# ML estimates for known or invented materials (not calculations)

With ML-r²SCAN, we obtain for CaZr₂SiN₂ (R-3m, no. 166) a bulk modulus B of 146 GPa. Calculations on CaMnZnP₂ (P2₁/m, no. 11) with ML-r²SCAN yield a bulk modulus B of 66 GPa. With ML-r2SCAN+rVV10, we obtain for (BrO)(PF6) (Pc) a bulk modulus B of 17.2 GPa. Calculations on MnAlO₂(BO₃) (P3m1, no. 156) with ML-r2SCAN+U yield a bulk modulus B of 199 GPa. Calculations on LaAu₂Sn₂ (I2₁3, no. 199) with ML-r²SCAN yield a bulk modulus B of 81 GPa. With ML-r²SCAN, we obtain for Ag₂Cr₃TaS₈ (R-3m, no. 166) a bulk modulus B of 88 GPa. Calculations on Na2Mg7 (P-3m1) with ML-r2SCAN+rVV10 yield a bulk modulus B of 27.3 GPa. Calculations on Zr3NiTi4 (R-3m) with ML-r²SCAN yield a bulk modulus B of 107 GPa.